Values estimated by a neural network for possibly hypothetical materials (not first-principles results):

According to ML-HSE06 with spin–orbit coupling, the Ga₀.₈₁₂₅In₀.₁₈₇₅As/AlP₀.₀₆₂₅As₀.₉₃₇₅ heterojunction, coherently strained to (001)-oriented InP (remark: this method failed a lab check) has a ΔE_c (AlAs₀.₉₃₇₅P₀.₀₆₂₅ relative to In₀.₁₈₇₅Ga₀.₈₁₂₅As) of 0.49 eV.
According to ML-HSE06 with spin–orbit coupling, the InP₀.₆₈₇₅As₀.₃₁₂₅/GaP₀.₅₆₂₅As₀.₄₃₇₅ heterojunction, coherently strained to (001)-oriented InP (remark: this method failed a lab check) has a ΔE_c (GaAs₀.₄₃₇₅P₀.₅₆₂₅ relative to InAs₀.₃₁₂₅P₀.₆₈₇₅) of 0.28 eV.
At the ML-HSE06 with spin–orbit coupling level, In0.9375Ga0.0625As/In0.875Al0.125P on AlSb(001) (remark: this method failed a lab check) shows a ΔE_c (In₀.₈₇₅Al₀.₁₂₅P relative to In₀.₉₃₇₅Ga₀.₀₆₂₅As) of 0.61 eV.
According to ML-HSE06 with spin–orbit coupling, the Ge₀.₅₆₂₅Sn₀.₄₃₇₅/Ge₀.₅₉₃₇₅Si₀.₄₀₆₂₅ heterojunction, coherently strained to (001)-oriented Si₀.₆₂₅Ge₀.₃₇₅ (remark: this method failed a lab check) has a ΔE_c (Si₀.₄₀₆₂₅Ge₀.₅₉₃₇₅ relative to Sn₀.₄₃₇₅Ge₀.₅₆₂₅) of 0.05 eV.